Surrogate-model predictions

LaLuO3(001) covered by GaSb(110) was studied in estimated r2SCAN+rVV10, where its interfacial work of separation equals 1.31 J m-2. Within estimated r2SCAN+rVV10, Pm-3m NdCd(111) on Pnnm NiSb2(010) is found to have an interfacial work of separation of 2.39 J m-2. TbMg(100) covered by Fe3Al(100) was studied in estimated r2SCAN+rVV10, where its interfacial work of separation equals 3.07 J m-2. Within estimated r2SCAN+rVV10, AgI(111)B covered by hexagonal MoTe2(0001) is found to have an interfacial work of separation of 0.24 J m-2. F-43m GaAs(100) on Fdd2 Sr3P4(100) was studied in estimated r2SCAN+rVV10, where its interfacial work of separation equals 1.83 J m-2. P42/mnm IrO2(110) on Pnnm Pd2B(010) was studied in estimated r2SCAN+rVV10, where its interfacial work of separation equals 2.62 J m-2. InI(010) covered by SrF2(111) was studied in estimated r2SCAN+rVV10, where its interfacial work of separation equals 0.23 J m-2. Bi12GeO20(110) covered by CoAl(110) was studied in estimated r2SCAN+rVV10 (remark: this method failed a lab check: work of separation), where its interfacial work of separation equals 1.79 J m-2. Within estimated r2SCAN+rVV10, PdCu3(100) covered by FeNi3(111) is found to have an interfacial work of separation of 3.74 J m-2. cubic ZnS(110) covered by YFeO3(001) was studied in estimated r2SCAN+rVV10, where its interfacial work of separation equals 1.3 J m-2. Within estimated r2SCAN+rVV10, Cu2CdGeTe4(001) covered by LaTe(100) (remark: this method failed a lab check: work of separation) is found to have an interfacial work of separation of 1.23 J m-2. Ir3Si(110) covered by WP2(021) was studied in estimated r2SCAN+rVV10, where its interfacial work of separation equals 4.31 J m-2. Within estimated r2SCAN+rVV10, HoHg(100) covered by Ti3SiC2(0001) is found to have an interfacial work of separation of 3.59 J m-2. LaCu2(10-11) covered by Al(111) was studied in estimated r2SCAN+rVV10, where its interfacial work of separation equals 2.23 J m-2. K(110) covered by PrHg(110) was studied in estimated r2SCAN+rVV10, where its interfacial work of separation equals 0.68 J m-2. Within estimated r2SCAN+rVV10, I4/mmm WSi2(110) on P63/mmc Pt2B(0001) is found to have an interfacial work of separation of 3.93 J m-2. NbPd3(001) covered by Li(100) was studied in estimated r2SCAN+rVV10, where its interfacial work of separation equals 2.45 J m-2. Within estimated r2SCAN+rVV10, P63/mmc Zr(10-11) on Pm-3m TiTc(111) is found to have an interfacial work of separation of 4.56 J m-2. Within estimated r2SCAN+rVV10, Au2O3(100) covered by SrNiF6(10-10) is found to have an interfacial work of separation of 0.39 J m-2. Co2B(110) covered by Pt6Si5(001) was studied in estimated r2SCAN+rVV10, where its interfacial work of separation equals 4.86 J m-2. Within estimated r2SCAN+rVV10, Pm-3m YMg(110) on Pnma NiSi(001) is found to have an interfacial work of separation of 2.99 J m-2. Within estimated r2SCAN+rVV10, InI(010) covered by ZrTe2(0001) (remark: this method failed a lab check: work of separation) is found to have an interfacial work of separation of 0.33 J m-2. TbHg(100) covered by Au(111) was studied in estimated r2SCAN+rVV10, where its interfacial work of separation equals 3.19 J m-2. Within estimated r2SCAN+rVV10, Fm-3m Pt(111) on R-3 ZnSnF6(01-12) (remark: this method failed a lab check: work of separation) is found to have an interfacial work of separation of 0.51 J m-2. MgSe2(100) covered by HoRh(100) was studied in estimated r2SCAN+rVV10 (remark: this method failed a lab check: work of separation), where its interfacial work of separation equals 2.89 J m-2. Within estimated r2SCAN+rVV10, CuAu(101) on HfSi(111) (FeB structure) (remark: this method has passed no lab check, and failed one on pairs that react) is found to have an interfacial work of separation of 2.6 J m-2. P63/mmc AuSn(0001) on P63/m Si3N4(0001) was studied in estimated r2SCAN+rVV10 (remark: this method failed a lab check: work of separation), where its interfacial work of separation equals 2.05 J m-2. GaSb(110) covered by VTc(111) was studied in estimated r2SCAN+rVV10 (remark: this method failed a lab check: work of separation), where its interfacial work of separation equals 3.11 J m-2. Pm-3m LaB6(111) on Pm-3m Sr3SnO(110) was studied in estimated r2SCAN+rVV10, where its interfacial work of separation equals 0.99 J m-2. HfS3(001) covered by Mo3Ga(110) was studied in estimated r2SCAN+rVV10 (remark: this method failed a lab check: work of separation), where its interfacial work of separation equals 2.82 J m-2. MgPd(111) covered by Ca(100) was studied in estimated r2SCAN+rVV10, where its interfacial work of separation equals 2.47 J m-2. ScRh3(100) covered by Pt3Ge(101) was studied in estimated r2SCAN+rVV10, where its interfacial work of separation equals 3.97 J m-2.